Surrogate-model predictions for known or invented materials (not simulated directly)

When the KGaO2(11-1) surface (C2/c, monoclinic) (from the bulk band edges) is calculated with ML-HSE06, the electron affinity is 1.4 eV.

We ran ML-HSE06 on the IrTaF6(001) surface (I4/mmm, tetragonal) (from the bulk band edges) and found that its electron affinity is 4.2 eV.

When the MgAlF5(110) surface (Cmcm, orthorhombic) (from the bulk band edges) is calculated with ML-HSE06, the electron affinity is 1.7 eV.

We ran ML-r2SCAN on the (100) surface of Al3Tl2GaAs4P2 (Pm) (from the bulk band edges) and found that its electron affinity is 4.0 eV.

When the Ba2Sn3O8(001) surface (C2/m, monoclinic) (from the bulk band edges) is calculated with ML-r2SCAN, the electron affinity is 1.6 eV.

We ran ML-r2SCAN+U on the MgNi4O8(10-10) surface (R-3m, rhombohedral) (from the bulk band edges) and found that its electron affinity is 5.7 eV.

We ran ML-r2SCAN+U on the TaMgO4(001) surface (P21/c, monoclinic) (from the bulk band edges) and found that its electron affinity is 5.4 eV.

When the Sr2Mg2TiGe3O12(001) surface (C2/c, monoclinic) (from the bulk band edges) is calculated with ML-r2SCAN, the electron affinity is 2.7 eV.